Estimated by a model fitted to DFT

formula & symmetry & system & method & result \\
\hline
monoclinic HfO$_2$ & P2$_1$/c, No. 14 & vanadium interstitial paired with a Hf antisite on the O site & ML-estimated HSE & pairing energy for ($\mathrm{Hf_{O}}$-$\mathrm{vanadium_{i}}$)$^{+}$ formed from $\mathrm{Hf_{O}}^{0}$ + $\mathrm{vanadium_{i}}^{+}$ (energy cost of separating the pair) 1.73 eV \\
wurtzite ZnO & P63mc & nearest-neighbour pair of Se on the O sublattice and one N atom in place of a host O atom & ML-estimated HSE06 & pair binding energy at total charge -1 -0.01 eV \\
2H-MoS2 & - & substitutional Br on the S sublattice next to a Ti atom occupying a Mo site & estimated HSE06 & binding energy associated with Br_S(+1) + Ti_Mo(-2) → Br_S–Ti_Mo(-1) 1.15 eV \\
diamond & - & In substituting for C directly beside Cu at an interstitial site & ML-HSE06 & binding energy (positive if they attract) (In_C(0) + Cu_i(+1) → In_C–Cu_i(+1)) 1.08 eV \\
4H-SiC & - & Ba in place of one C atom paired with a Ge_C substitution & ML-estimated HSE06 & Fermi-level-dependent binding energy at the valence band's top 0.27 eV \\
bixbyite In2O3 & Ia-3 & interstitial C next to interstitial Mn & ML-HSE06 & binding energy associated with C_i(+1) + Mn_i(+1) → C_i–Mn_i(+2) 0.72 eV \\
hafnon, HfSiO4 & - & Sn_Si substitutional defect in the first coordination shell of Ni on the Hf sublattice & ML-predicted HSE06 & pair binding energy (Ni_Hf(0) + Sn_Si(0) → Ni_Hf–Sn_Si(0)) 0.52 eV \\
α-GaN & - & P on N's site next to Re on Ga's site & ML-estimated HSE06 & energy lowering upon pairing, P_N(0) + Re_Ga(0) → P_N–Re_Ga(0) 0.51 eV \\
rutile SnO2 & P42/mnm & V_Sn vacancy next to a Fe interstitial & ML-HSE06 & equilibrium binding energy at mid-gap 3.71 eV \\
silicon & - & complex of N in place of one Si atom and a Pd_Si substitution & ML-predicted HSE06 & Fermi-level-dependent binding energy at the conduction band's bottom 1.56 eV \\
β-Si3N4 & - & Al_Si-O_i pair & ML-predicted HSE06 & binding energy (positive if they attract) (Fermi level at the valence band's top) 0.81 eV \\
zinc-blende SiGe & F-43m & boron on the germanium site next to a chromium interstitial, an ordered alloy & surrogate HSE06 & defect-pair binding energy for B_Ge(-1) + Cr_i(+1) → B_Ge–Cr_i(0) 0.51 eV \\